Estimates, from a fitted model

For each compound: ML-estimated θ_D [kelvins]; ML-estimated highest optical phonon frequency [cm⁻¹]
MnRhSb3, 233 229
Be2SiGeAs4, 429 567
PdSi2, 353 360
Mo0.84Re0.16, 429 263
Sn0.62Ga0.38Te, 189 156
Lu2Se3, 216 199
YAs12Ru4, 364 306
EuC2Ir2, 256 863
Li0.88Nb3O0.9N3.1, 462 696
CuNiTe2, 219 214
HfTiB2, 601 726
CuFeGaS (No. 129), 325 357
As1.8P0.2O5, 488 1119
As2CaCrFe (No. 139), 261 301
Tm0.8Lu0.2RhO3, 412 671
Ca3O6PdZn, 469 635
OsSn, 257 232
HgS2Sr (No. 26), 206 309
S6Sc2Sr3, 323 363
NdSc, 213 173
BiEu3O6, 320 589
Mn0.768Cu1.152N0.3O0.78, 326 661
Al0.1Ti3Ga0.9, 436 317
PrTaSe, 222 214
Cs2Pd3Se4, 126 259
Ta2V2.6Sn1.4, 303 265
anti-bixbyite Be3P2, 756 682
Cr5GeSn2, 345 281
Zr2Ni0.9Fe0.1, 227 219
O1.5Rb1.5Sb2Au3 (R-3m), 134 407
As2Ru2S, 396 430
K3PSe3Te, 160 440